compound & symmetry & case & theory & remark & result \\
\hline
SrTl2P4O12 & I-4 & - & ML-r²SCAN & - & mean electron mass 1.4 electron masses \\
Nb16MnTi3Ge4 & Pmmm & - & ML-r2SCAN+rVV10 & - & shear modulus 73 GPa \\
Mo2YSbO9 & C2/c & H at an interstitial site & ML-HSE & further charges may be stable & transition level above valence band (0/-1) 3.7 eV \\
ZnTe(110)/cubic ZnS(110), lattice match 2 & - & - & ML-r2SCAN+rVV10 with HSE06 band edges & - & valence offset (film less substrate) 1.3 eV \\
Cr(110) coating on Li2O(111) & - & - & ML-r2SCAN+rVV10 with HSE06 band edges & - & electron barrier 5.0 eV \\
NpZn2Na3Se6 & C2/m & - & ML-HSE & - & predicted band gap 1.0 eV \\
Ge5O25As6(10-14) slab & R-3 & from the bulk band edges & ML-r²SCAN & - & ionization potential 8.8 eV \\
Zr2TiB4(1 1 2) slab & Immm & - & ML-r²SCAN & - & work function 3.8 eV \\
Al8SrBC8 & R-3m & - & ML-r²SCAN & - & resistivity at 300 K 44 μΩ cm \\
a-Sn0.54In0.35Si0.11O1.82 & - & - & ML-r2SCAN with HSE06's shift & a learned potential made the glass; this method failed a lab check & predicted Tauc gap 2.4 eV \\
Cu2Si2SnAu4S9 & I212121 & - & ML-HSE & - & predicted band gap 1.6 eV \\
BiSi2BP2O10 & P21/m & T = 300 K & ML-r2SCAN+U & - & isotopically pure lattice thermal conductivity 3 W/(m K) \\
ScGa deposited on F-terminated diamond(100) & - & - & ML-r²SCAN & - & interface energy -2.6 J/m² \\
HfTaP3O12(11-20) slab & R3c & - & ML-r2SCAN+D4 & - & ionization potential 8.3 eV \\
Sr4H7Br3 & Fdd2 & - & ML-r²SCAN & - & predicted band gap 3.8 eV \\
amorphous silicon boron barium oxynitride (Si0.4B0.37Ba0.23O0.634N0.634) & - & - & ML-r²SCAN & a learned potential made the glass & static dielectric constant 9 \\
amorphous magnesium germanium titanium oxynitride (Mg0.62Ge0.29Ti0.09O0.748N0.421) & - & - & an ML model of a learned potential & - & density 3.5 g/cm³ \\
TaHf2Si2(2 0 1) slab & P4/mbm & - & ML-r²SCAN & - & surface energy 2.4 J/m² \\
Ni3B3H10F5 & R32 & T = 300 K & ML-r²SCAN & - & isotopically pure lattice thermal conductivity 2.9 W/(m K) \\
interface of AlGaSb (Al fraction 0.3125) with Ge on a (110) GaAs substrate & - & - & ML-HSE06 + spin-orbit coupling & this method failed a lab check & electron barrier from the first layer into the second 0.2 eV \\
ordered Ir2ZnSn0.5Ge0.5 & P4mm & - & ML-r2SCAN, quasi-harmonic to first order & - & mean linear thermal expansion at 300 K by r2SCAN 10 10⁻⁶/K \\
Nb3V/amorphous HfO2 gate stack & - & - & ML-r²SCAN & a learned potential made the glass & unrelaxed work of separation 3.2 J/m² \\
OsRuTe4 & P21212 & neutral Os vacancy, at the Os-rich extreme & ML-r2SCAN+rVV10 & - & defect formation energy 1.4 eV \\
Ca2Na2Si5O13 & P-1 & temperature: 300 & ML-r²SCAN & - & mean lattice thermal conductivity with one isotope of each element at 300 K by the Boltzmann equation in r2SCAN 1.8 W/(m K) \\
amorphous silicon lanthanum titanium oxynitride (Si0.54La0.37Ti0.09O1.556N0.173) & - & - & ML-r²SCAN & a learned potential made the glass & formation energy -3.1 eV/atom \\
ZnBaO3 & P63/mmc & - & ML-HSE & - & predicted band gap 2.0 eV \\
amorphous Si41Mg37Ta22 oxide & - & - & ML-r²SCAN & a learned potential made the glass & predicted gap with tail states 4.0 eV \\
a-Ge0.3Se0.24Te0.18Si0.15Mo0.13 & - & - & ML-HSE & a learned potential made the glass & predicted gap without tail states 1.7 eV \\
Ir4Si5(100)/Cr3C2(001) & - & - & ML-r2SCAN+rVV10 & this method failed a lab check & work of separation 4.1 J/m² \\
YSe & Fm-3m & - & ML-r²SCAN & - & resistivity at 300 K 39 μΩ cm \\
CdS/In0.6875Al0.3125As on GaAs0.625Sb0.375(001) & - & - & ML-HSE06 + spin-orbit coupling & this method failed a lab check & hole barrier from the first layer into the second -1.3 eV \\
Hf3Si2 on 4H-SiC(0001) & - & - & ML-r²SCAN & - & interface energy 1.8 J/m² \\